Estimates from a network trained on simulations for real and hypothetical materials (not calculations)

compound  symmetry  method  plasma frequency ω_p [eV]
LaMn2AsN2  P21/m  ML-r2SCAN  1.1
KPtIn3  P4/nmm  ML-r2SCAN  4.3
Mg6MnGa3Pd3  I4/mmm  ML-r2SCAN  5.4
La10Fe3As3  P-62m  ML-r2SCAN  1.6
KAu3Cd4  P4/mmm  ML-r2SCAN  6.1
ThZnAgSn  Amm2  ML-r2SCAN  2.3
NbCo2P2  P-3m1  ML-r2SCAN  3.9
ZnCoPt3Rh2  P4/mbm  ML-r2SCAN  4.9